LiMoO2(AsO4) (P21) / ML-r²SCAN / bulk modulus K 51 GPa
PoSe$_2$O$_6$ (Pa-3), (201)-oriented surface / ML-r2SCAN+rVV10 / surface energy σ 0.5 J m⁻²
Al$_3$Ru$_2$ (I-42m), neutral $\mathrm{V_{Al}}$ defect, under aluminum-rich conditions / ML-r²SCAN / formation energy 3.2 eV
MoSe$_2$ monolayer/Zn(10-10) / ML-r2SCAN+rVV10 with HSE06 band edges (remark: this method failed a lab check) / n-SBH 0.7 eV
SnAgY (P6$_3$mc), neutral $\mathrm{V_{Sn}}$ defect, under tin-rich conditions / ML-r²SCAN / formation energy 3.2 eV
PtGa$_2$/Si(111) interface / ML-r²SCAN / interface energy per unit area 0.6 J m⁻²
MoSSe monolayer (S side down)/Pb(100) / ML-r2SCAN+rVV10 / energy per unit area to separate the interface into unrelaxed slabs 0.4 J m⁻²
amorphous SiO$_2$–Al$_2$O$_3$–SrO (70.2 mol% SiO$_2$, 19 mol% Al$_2$O$_3$, 10.7 mol% SrO) / an ML model of a learned potential / ρ 2.6 g cm⁻³
GaPSb (81.25% Sb)/Al$_{0.25}$Ga$_{0.75}$As$_{0.3125}$Sb$_{0.6875}$ heterojunction grown on GaAs(110) / ML-HSE06 + SOC (remark: this method failed a lab check) / band offset VBM(GaP$_{0.1875}$Sb$_{0.8125}$) − VBM(Al$_{0.25}$Ga$_{0.75}$As$_{0.3125}$Sb$_{0.6875}$) 0.2 eV
Co3Rh2Pt (P6322) / ML-r²SCAN / predicted electronic band gap 0.0 eV
CsCdBr3 (P63/mmc) / ML-r2SCAN+rVV10 (remark: without LO-TO splitting) / top zone-centre optical mode 189 cm⁻¹
ScInTa$_4$ (C2/m), (001)-oriented surface / ML-r²SCAN / WF 4.0 eV